Approximate values from a learned model (not simulated directly)

With ML-r2SCAN meta-GGA, we obtain for Yb3CoSn6 in Cmcm a highest plasma frequency ωp in any direction of 3.16 eV.

Calculations on BaInGaTe in #129 with ML-r2SCAN meta-GGA yield a highest plasma frequency ωp in any direction of 3.80 eV.

Calculations on Sr₄Be₄Ga₄Ag₃As₂W₃ in #115 with ML-r2SCAN meta-GGA yield a highest plasma frequency ωp in any direction of 3.54 eV.

Calculations on Ta₄ZrGe₃ in #4 with ML-r2SCAN meta-GGA yield a highest plasma frequency ωp in any direction of 2.88 eV.

Calculations on La6Mg7AgRh3C3 in Cmcm with ML-r2SCAN meta-GGA yield a highest plasma frequency ωp in any direction of 2.87 eV.

Calculations on CoIrSr₆ in #148 with ML-r2SCAN meta-GGA yield a highest plasma frequency ωp in any direction of 2.02 eV.

Calculations on Hf2IrPd in P4/mmm with ML-r2SCAN meta-GGA yield a highest plasma frequency ωp in any direction of 6.02 eV.

Calculations on Y6GeTe5S2 in C2/m with ML-r²SCAN+rVV10 yield a highest plasma frequency ωp in any direction of 2.06 eV.

With ML-r2SCAN meta-GGA, we obtain for Y₃RhNi₂In₃ in #189 a highest plasma frequency ωp in any direction of 4.32 eV.

Calculations on La6AgZn2 in Cmc21 with ML-r2SCAN meta-GGA yield a highest plasma frequency ωp in any direction of 2.28 eV.

Calculations on Sr₄In₃Ni₃Bi₈ in #166 with ML-r²SCAN+rVV10 yield a highest plasma frequency ωp in any direction of 3.20 eV.

Calculations on Ga₆Si₉Ni₁₆Ag₂ in #25 with ML-r2SCAN meta-GGA yield a highest plasma frequency ωp in any direction of 5.54 eV.